{"formula": "I41/amd Sn (100) contact on Pnma K2SO4 (001)", "xc": "ML-r²SCAN+rVV10 with HSE06 band edges", "remark": "this method failed a lab check", "n-type barrier height [eV]": 4.1}
{"formula": "cubic Zr3MgCN3", "sg": "Pm-3m", "xc": "ML-DFT (r2SCAN)", "estimated energy gap [eV]": 0.0}
{"formula": "In(101) on PtSi(011) (MnP structure)", "xc": "ML-r²SCAN+rVV10", "remark": "this method failed a lab check", "interfacial cleavage energy [J m⁻²]": 1.6}
{"formula": "melt-quenched amorphous La0.49Si0.48Ti0.03O1.58N0.12", "xc": "ML-hybrid DFT (HSE06)", "remark": "a learned potential made the glass", "estimated electronic gap counting tail states [eV]": 4.8}
{"formula": "Mo2N on CdZnTe2 (001)", "xc": "ML-DFT (r2SCAN)", "interfacial energy per unit area (γ_int) [J m⁻²]": 1.1}
{"formula": "Ti3HOsPb2O12", "sg": "P-1", "xc": "ML-hybrid DFT (HSE06)", "ε∞": 5.9}
{"formula": "R-3m SrCN2 (01-12) on a Pmc21 AlInN2 (010) [wurtzite (10-10)] substrate", "xc": "ML-r²SCAN+rVV10 with HSE06 band edges", "band offset VBM(film) − VBM(substrate) [eV]": -0.5}
{"formula": "triclinic Pb4V2SrBa2O14", "sg": "P1", "xc": "ML-r²SCAN+U", "average electron effective mass [m_0]": 0.9}